Formula; Functional; Remark; Electron barrier height [eV]
hexagonal TaSi2(0001) deposited on orthorhombic RuSb2(010); ML-r²SCAN+rVV10 with HSE06 band edges; this method failed a lab check; -0.11
hexagonal Mg(0001) deposited on orthorhombic ScAlO3(100); ML-r²SCAN+rVV10 with HSE06 band edges; this method failed a lab check; 1.78
α-Pt2Si(112) deposited on cubic KZnF3(100); ML-r²SCAN+rVV10 with HSE06 band edges; this method failed a lab check; 3.61
P63/mmc Ti(10-11) on F-43m CdSe(110); ML-r²SCAN+rVV10 with HSE06 band edges; this method failed a lab check; -0.37
α-W(100) deposited on Pd3As2Se8(0001) [P-3m1]; ML-r²SCAN+rVV10 with HSE06 band edges; this method failed a lab check; 0.62
cubic ZrC(100) deposited on tetragonal K2PtCl4(001); ML-r²SCAN+rVV10 with HSE06 band edges; this method failed a lab check; 1.51
Pm-3m Ni3Si(110) on R-3m Bi2GeTe4(0001); ML-r²SCAN+rVV10 with HSE06 band edges; this method failed a lab check; -0.22
hexagonal Zn(0001) deposited on orthorhombic SrCaSi(001); ML-r²SCAN+rVV10 with HSE06 band edges; this method failed a lab check; 0.50
tetragonal VNi3(001) deposited on monoclinic InGa3N4(010) [wurtzite (11-20)]; ML-r²SCAN+rVV10 with HSE06 band edges; this method failed a lab check; 0.17
hexagonal Mo2GaC(0001) deposited on cubic PbS(111); ML-r²SCAN+rVV10 with HSE06 band edges; this method failed a lab check; -0.31
α2-Ti3Al(10-10) deposited on α-SnWO4(110); ML-r²SCAN+rVV10 with HSE06 band edges; this method failed a lab check; 0.10
hexagonal Hf2S(10-10) deposited on cubic ScNiSb(110); ML-r²SCAN+rVV10 with HSE06 band edges; this method failed a lab check; 0.23